amorphous Si51Al49 oxynitride with 18% N by an ML model of a learned potential -> mass density 2.67 g/cc
V₃Ni₅Sb₅ (space group C2, #5), (102) surface by ML-r²SCAN -> E_surf 1.34 J/m²
AuSn in contact with α-Ga₂O₃(0001) by ML-r²SCAN -> energy per unit interface area 1.13 J/m²
Cs8Sc4Ga4O19 (space group Cm) by ML-r²SCAN -> bulk elastic modulus 51.7 GPa
Sc₄As₃S (space group R3̄m, #166), (0001) surface by ML-r²SCAN -> E_surf 1.41 J/m²
two-layer PtS₂Br slab by ML-r²SCAN+rVV10 (remark: this method failed a lab check) -> reversible work of separation per unit interface area 0.306 J/m²
PdZr on top of a-HfO₂ by ML-r²SCAN (remark: a learned potential made the glass; this method failed a lab check) -> gate electrode EWF 3.62 eV
amorphous Co₀.₅₃Si₀.₂Au₀.₁₅Pt₀.₁₂ by ML-r²SCAN (remark: a learned potential made the glass; the modulus is about 15% above a fully relaxed glass's) -> elastic modulus 126 GPa
MgIr₄Sn₆ (space group I4̄2m, #121) by ML-r²SCAN -> ω_p 2.96 eV
CaMg₇O₁₂ (space group Im3̄, #204), (110) surface by ML-r²SCAN -> NH₃ adsorption energy using the regularized-restored SCAN (r²SCAN) functional -1.67 eV
NaNbTe2 (space group P63/mmc), (11-20) surface by ML-r²SCAN -> valence band maximum below the vacuum level 4.09 eV
Y₄CrO₇ (space group C2/m, #12) by ML-r²SCAN (remark: without LO-TO splitting) -> maximum zone-center phonon frequency (no LO-TO splitting) 643 cm^-1